These calculated values have been blurred a little, so none is exact.

For the valence band lineup (WSTe measured from PtSeS) for a PtSeS/WSTe van der Waals heterostructure (remark: unreliable, as it has next to no gap; this method failed a lab check: barrier for holes), the approximate r2SCAN+rVV10 with HSE06 band edges value is about 1.51 eV.
Evaluating the per-defect segregation energy for the molybdenum Σ = 3 (112) boundary with one compressed-site vacancy per 2-fold supercell with approximate r2SCAN gives -0.69 eV.
The approximate r2SCAN E_seg (relative to bulk Si₀.₇₅Ge₀.₂₅) for B in place of Ge or Si at the interface of Si0.75Ge0.25 on Si(001) (0.84×10¹⁴ per cm²) (remark: the alloy is an ordered stand-in) is 0.1 eV.
Our approximate HSE06 estimate of the substitutional impurity energy in the bulk of the silicon, referenced to the principal interfacial site for substitutional Be on Ge or Si sites at the Ge/Si(111) interface (1.95×10¹⁴ per cm²) is about 1.28 eV.
What does approximate HSE06 give for the association energy (isolated defects minus complex) for O_As (q = +1) + Zn_Ga (q = -1) -> (O_As-Zn_Ga) (q = 0) of O on As's site next to Zn on Ga's site in zinc-blende GaAs (F-43m)? about 0.72 eV.
The approximate r2SCAN+rVV10 with HSE06 band edges conduction band lineup (HfSSe measured from SnS₂) for a HfSSe/SnS₂ van der Waals heterostructure is about -0.44 eV.
For B in a void on the film side of the a-Ti₀.₃₃(Si,Ge)0.67/Si₀.₅Ge₀.₅ interface (sample 4, site 2, neighbors: 1 Ti), the dopant segregation energy referenced to the bulk expected from approximate HSE06+SOC is about -0.22 eV.
Note on InAlAs (In fraction 0.625)/GaAsSb (Sb fraction 0.625) grown on GaAs₀.₃₇₅Sb₀.₆₂₅(001): valence band lineup (In₀.₆₂₅Al₀.₃₇₅As measured from GaAs₀.₃₇₅Sb₀.₆₂₅) with approximate HSE06+SOC is -0.76 eV.
Modelling Pt migration by the interstitial mechanism in Sc2O3 (Ia-3, bixbyite, charge 0) with approximate HSE06, one finds that the migration barrier in all three dimensions is about 1.19 eV.
For V_Ru-mediated Al_Ru diffusion in hcp ruthenium (P6₃/mmc), the migration barrier in all three dimensions at the approximate r2SCAN level of theory is about 2.4 eV.
Entry for AlGaAs (Al fraction 0.6875)/Ge grown on Ge(110) (remark: this method failed a lab check: barrier for electrons): approximate HSE06+SOC conduction band lineup (Ge measured from Al₀.₆₈₇₅Ga₀.₃₁₂₅As) = about -0.44 eV.
The entry for the C impurity occupying Si site 10 in the amorphous Ti₀.₃₃Si₀.₆₇ contact film on Si (sample 3, neighbouring atoms: 4 Ti and 4 Si) records the approximate r2SCAN (VASP, relaxed) shift in the Schottky barrier for electrons as about -0.1 eV.
For a complex of a substitutional La impurity at the Sr site and a substitutional La impurity at the Sr site in antiferrodistortive strontium titanate (remark: sensitive to the host's soft mode; the perfect host can distort, which the reference lacks), the association energy (isolated defects minus complex) for neutral pair from neutral constituents at the approximate HSE06 level of theory is about 0.09 eV.
This section concerns a complex of a substitutional Al impurity at the Zr site and a substitutional N impurity at the O site in ordered Hf₀.₅Zr₀.₅O₂ (Pc, an ordered alloy) (remark: the host may rearrange around Al_Zr–N_O(+4)), whose (+4/+3) charge transition level below the CBM in approximate HSE06 is about 4.50 eV.
What does approximate r2SCAN give for the metastable (0/-1) charge transition level above the VBM of an oxygen–yttrium divacancy in cubic yttrium oxide (Ia-3)? about 0.9 eV.
We consider Be on Ga's site next to interstitial H in beta-Ga2O3 (C2/m), for which the approximate HSE06 (+1/0) charge transition level above the VBM is about 0.24 eV.
